ML-r2SCAN+rVV10 and r2SCAN gives Ba₄Te₃S [Cmmm] an E_b (hole polaron) of 47 meV. ML-r2SCAN+rVV10 and r2SCAN predicts that CuS₂Cl [P2₁/c] has an E_b (hole polaron) of 17.5 meV. ML-r2SCAN+rVV10 and r2SCAN predicts that Ba₂Ca₂BiNSe [I4mm] has an E_b (hole polaron) of 33 meV. ML-DFT-r2SCAN gives GdZr₇O₁₅F [Cm] an E_b (hole polaron) of 320 meV. ML-DFT-r2SCAN predicts that Cu₂InBSe₃S [C2/c] has an E_b (hole polaron) of 15.4 meV. ML-DFT-r2SCAN predicts that YNbO4 [C2/c] has an E_b (hole polaron) of 279 meV. ML-DFT-r2SCAN gives Na₂Nd₂NbCu₃S₈ [Cmcm] an E_b (hole polaron) of 61 meV. ML-r2SCAN+rVV10 and r2SCAN predicts that HgGa₂S₄ [I4̄] has an E_b (hole polaron) of 50 meV. ML-DFT-r2SCAN predicts that Ba₂Ge₂AsP₃ [C2] has an E_b (hole polaron) of 16.5 meV. ML-DFT-r2SCAN predicts that SeAs₂C₂ [P3̄m1] has an E_b (hole polaron) of 6.3 meV. ML-DFT-r2SCAN predicts that TlVF3 [P63/mmc] has an E_b (hole polaron) of 329 meV. ML-DFT-r2SCAN gives AgCa2GaTe4 [I-42m] an E_b (hole polaron) of 25.9 meV. ML-r2SCAN+rVV10 and r2SCAN gives Rb₂Cu₂TiSe₄ [P4₂/mcm] an E_b (hole polaron) of 32 meV. ML-DFT-r2SCAN gives CuSc2O4 [Fd-3m] an E_b (hole polaron) of 169 meV. ML-DFT-r2SCAN predicts that AgBiZrSe₄ [P1] has an E_b (hole polaron) of 21.0 meV. ML-DFT-r2SCAN gives Sr3YRhO6 [R-3c] an E_b (hole polaron) of 247 meV.